Estimates, from a fitted model

For each compound: ML-estimated E_g [eV]; ML-estimated bulk modulus K [GPa]; ML-estimated linear thermal expansion coefficient [10⁻⁶/K]; ML-estimated highest Γ-point phonon frequency [cm⁻¹]; ML-estimated shear modulus [GPa]
Co0.05SbCl4.95 | 2.65, 8.6, 31.1, 418, 4.6
LiSrP | 2.10, 46.4, 16.0, 389, 37
Al0.93Ga0.07As0.556Sb0.444 | 1.60, 66, 4.6, 378, 36
InHg4As2.87Br3.13 | 1.69, 26.6, 22.9, 252, 12
Zn0.96Cd0.04AlAsSe | 2.43, 69, 6.7, 373, 34
EuK0.5Li0.5Sb [Pnma] | 0.70, 27.9, 21.8, 238, 19
Ba3Lu2SnSe8 | 1.96, 42.7, 12.2, 249, 23
Rb2Hg3Se4 [Ibam] | 1.98, 23.6, 24.1, 213, 11
Sb2S2.4Te0.6 | 1.22, 28.5, 17.4, 294, 16
Zn4GeSe6 | 2.14, 47.5, 9.5, 271, 25
Cs3Bi1.5Sb0.5Br9 [P-3m1] | 2.48, 13.0, 35.2, 204, 7.2
Sr2ZnMn2(SO)2 | 2.07, 70, 14.8, 496, 41
BaH4C2 | 3.76, 21.4, 21.9, 2967, 10
Ga2Ag2SeO3 | 1.94, 81, 9.3, 667, 25
GaSe0.82Te0.18 | 1.89, 34.8, 9.9, 305, 19
Ni2TaN3 [P63mc] | 1.24, 213, 7.9, 758, 100
Hf0.85Sn0.15S2 | 1.75, 41.6, 10.0, 352, 26
La4In0.4Ga0.6PS9 | 2.42, 59, 12.2, 475, 27
Ag2Zn0.75Hg0.25GeTe4 | 0.67, 42.9, 7.9, 228, 16
Li2SiCdSe4 | 2.82, 42.8, 10.9, 461, 16
Ba2Mg(ScO2)6 | 5.30, 137, 10.0, 728, 78
Ge2Sb2S5 | 1.60, 30.5, 14.5, 355, 18
TeOF4 | 4.98, 15.5, 26.9, 934, 12
In0.63Ga0.37As | 0.65, 64, 5.9, 251, 33